Estimates, from a fitted model

For each compound: ML-estimated volume per atom [Å³]; ML-estimated bulk modulus [gigapascals]; ML-estimated melting point [kelvin]; ML-estimated formation enthalpy [eV/atom]
HfLiF5: 12.6, 53, 1000, -3.82
HfSi₇: 17.4, 110, 1300, -0.14
Sm0.2Pr0.075Bi0.225Sr0.5MnO3: 11.6, 160, 1700, -2.48
SrH8C4O7 (P-1): 9.7, 22, 520, -1.08
Ir₄La₅: 25, 77, 1500, -0.68
SiSn₂Se₄: 27, 24, 880, -0.46
Na₀.₀₄K₁.₉₆MgFeC₆N₆: 16.2, 41, 820, -0.29
Sn₄Ni₅Br₂O₁₂: 13.3, 110, 1800, -1.52